A fitted model's guesses for known or invented materials (not first-principles results)

[ML-DFT (r2SCAN)] Ti (Fm-3m), dilute Co solute: heat of solution ΔH_sol from the pure element = 0.28 eV
[ML-DFT (r2SCAN)] Nb (Im-3m), dilute Ti solute: heat of solution ΔH_sol from the pure element = 0.20 eV
[ML-DFT (r2SCAN)] body-centered cubic Ta, Lu at infinite dilution: heat of solution ΔH_sol from the pure element = 1.47 eV
[ML-DFT (r2SCAN)] face-centered cubic Rh, Mn at infinite dilution: heat of solution ΔH_sol from the pure element = -0.84 eV